Q: What does ML-r²SCAN+rVV10 give for the barium strontium calcium telluride Ba$_{3}$Sr$_{9}$Ca$_{4}$Te$_{16}$ (space group Pbca) (at T = 300 K)?
A: The isotopically pure lattice thermal conductivity is 2.33 W/(m K).